Ge0.53125Si0.46875/In0.125Al0.875P0.75Sb0.25 heterojunction grown on Si0.6875Ge0.3125(001) by ML-HSE06 + spin-orbit coupling (remark: this method failed a lab check) => conduction band step from the first layer to the second layer -0.12 eV
Zn0.5Hg0.5Se/CdS heterojunction grown on InP(001) by ML-HSE06 + spin-orbit coupling (remark: this method failed a lab check) => conduction band step from the first layer to the second layer 0.46 eV
In0.25Ga0.75As0.1875Sb0.8125/AlSb0.6875As0.3125 heterojunction grown on InP(001) by ML-HSE06 + spin-orbit coupling (remark: this method failed a lab check) => conduction band step from the first layer to the second layer 0.26 eV
Al0.4375Ga0.5625As/Zn0.9375Mg0.0625S0.1875Se0.8125 on Si0.25Ge0.75(001) by ML-HSE06 + spin-orbit coupling (remark: this method failed a lab check) => conduction band step from the first layer to the second layer -0.32 eV
In0.375Al0.625As0.375Sb0.625/Mg0.4375Hg0.5625S heterojunction grown on GaSb(001) by ML-HSE06 + spin-orbit coupling (remark: this method failed a lab check) => conduction band step from the first layer to the second layer -0.94 eV
In0.5625Al0.1875Ga0.25As/In0.625Al0.375As0.625P0.375 heterojunction grown on GaAs(001) by ML-HSE06 + spin-orbit coupling (remark: this method failed a lab check) => conduction band step from the first layer to the second layer 0.34 eV
In0.3125Ga0.6875As0.5Sb0.5/Al0.625In0.375As heterojunction grown on GaSb(001) by ML-HSE06 + spin-orbit coupling (remark: this method failed a lab check) => conduction band step from the first layer to the second layer 0.39 eV
Ga0.8125In0.1875P/Al0.0625Ga0.9375As0.6875P0.3125 heterojunction grown on GaAs(001) by ML-HSE06 + spin-orbit coupling (remark: this method failed a lab check) => conduction band step from the first layer to the second layer 0.00 eV
Hg0.5625Zn0.375Mg0.0625S0.625Se0.125Te0.25/Ga0.4375Al0.5625As heterojunction grown on InP(001) by ML-HSE06 + spin-orbit coupling (remark: this method failed a lab check) => conduction band step from the first layer to the second layer 1.03 eV
In0.625Ga0.375As0.5625P0.4375/Al0.125Ga0.875As0.375Sb0.625 heterojunction grown on GaAs(110) by ML-HSE06 + spin-orbit coupling (remark: this method failed a lab check) => conduction band step from the first layer to the second layer 0.27 eV
Cd0.625Zn0.375Se/Al0.875Ga0.125As0.25Sb0.75 heterojunction grown on InP(001) by ML-HSE06 + spin-orbit coupling (remark: this method failed a lab check) => conduction band step from the first layer to the second layer 0.89 eV
Ga0.375In0.625P/In0.125Ga0.875As0.625P0.375 heterojunction grown on GaAs(110) by ML-HSE06 + spin-orbit coupling (remark: this method failed a lab check) => conduction band step from the first layer to the second layer -0.03 eV